compound & symmetry & theory & remark & estimated bandgap [eV] \\
\hline
Tb$_6$InGaNi$_2$S$_{14}$ & P$\bar{3}$m1, no. 164 & ML-HSE & 4f levels left out & 2.2 \\